Formula	Symmetry	System	Theory	Percentage share of four-phonon interactions in the scattering of heat-conducting phonons
HgIn2S4	I-42m	at 300 K	ML-r²SCAN	24.4
rhombohedral Mg2Be3ZnF12	R-3, No. 148	at 300 K	ML-r²SCAN	11.9
Y2CuSnO6	P21/m	at 300 K	ML-r²SCAN	8.9
monoclinic RbAu(TeO4)2	C2/m, No. 12	at 300 K	ML-r²SCAN	23.1
barite-type RaSO4	-	at 300 K	ML-r²SCAN	34.1
HgGa2S4	P-42m	at 300 K	ML-r²SCAN+rVV10	18.9
trigonal Ba4Sr2SnGeTe8	P-3m1, No. 164	at 300 K	ML-r²SCAN+rVV10	16.3
La2NiGeO6	P21/c	at 300 K	ML-r²SCAN+U	6.1
Li2ZnSnTe4	I-42m	at 300 K	ML-r²SCAN+rVV10	19.9
rhombohedral BaNi(SO4)2	R-3, No. 148	at 300 K	ML-r²SCAN+U	10.6
K7RbMo4S16	Pnma	at 300 K	ML-r²SCAN+rVV10	18.6
Rb2MoS4	Pnma	at 300 K	ML-r²SCAN+rVV10	22.1
SrAl2S4	Cccm	at 300 K	ML-r²SCAN	7.7
Ca3Ni2V(P2O7)3	P-1	at 300 K	ML-r²SCAN+U	16.2
monoclinic La2ZnSnO6	P21/m, No. 11	at 300 K	ML-r²SCAN	9.7
monoclinic Gd9Lu3In4N16	P2/c, No. 13	at 300 K	ML-r²SCAN	10.2